Predictions of a model fitted to DFT for known or invented materials (not first-principles results).

[ML-r2SCAN+rVV10] Ga₂CsGe₃As₅ (No. 129), (001)-oriented surface: ionization energy = 1.81 eV
[ML-r²SCAN] TaBa₁₃RbSe₉S₈ (No. 31), (101)-oriented surface: ionization energy = 3.41 eV
[ML-r²SCAN] rhombohedral trimethylindium (C₃H₉In), (112̄6)-oriented surface: ionization energy = 5.62 eV
[ML-r²SCAN] MnS (No. 216), (110)-oriented surface: ionization energy = 5.87 eV
[ML-r2SCAN+U] In6Sn2PbO15 (C2/m), (001) surface: ionization energy = 7.21 eV
[ML-r2SCAN+rVV10] CdCaO₂ (No. 166), (101̄4)-oriented surface: ionization energy = 4.70 eV
[ML-r2SCAN+rVV10] AlSbTe₃ (No. 164), (112̄0)-oriented surface: ionization energy = 5.03 eV
[ML-r²SCAN] Cs₃H₄S (No. 71), (105)-oriented surface: ionization energy = 3.50 eV